Surrogate-model predictions

crystal  method  remark  work of separation [J/m²]
NdMg2(111)/ScNi2(111)  estimated r2SCAN+rVV10  -  2.9
Rh(111)/BaMoO3(110)  estimated r2SCAN+rVV10  -  1.82
Tl(0001)/SnO(001) (litharge structure)  estimated r2SCAN+rVV10  this method failed a lab check: a work of adhesion's change between two substrates  0.4
LuIr2(100)/CaGeN2(001)  estimated r2SCAN+rVV10  this method failed a lab check: work of separation  3.18
Pb(100)/CaMoO4(001)  estimated r2SCAN+rVV10  this method failed a lab check: work of separation  0.37
Zr2Ni(101)/Na2PtO2(011)  estimated r2SCAN+rVV10  this method failed a lab check: work of separation  1.57
Mo(111)/Si3Ge(110) [diamond structure (100)]  estimated r2SCAN+rVV10  this method failed a lab check: work of separation  4.15
rock-salt NbN(100)/YB2(10-11)  estimated r2SCAN+rVV10  -  2.34
ZnAl2S4(100)/BaTiF6(10-10)  estimated r2SCAN+rVV10  -  0.6
Hf(10-11)/MgAu(110)  estimated r2SCAN+rVV10  -  2.82
P-3m1 MgI2(0001) on Fddd RuGa2(010)  estimated r2SCAN+rVV10  -  0.29
Zr(0001)/PtSi(210) (MnP structure)  estimated r2SCAN+rVV10  this method has passed no lab check, and failed one on pairs that react  3.73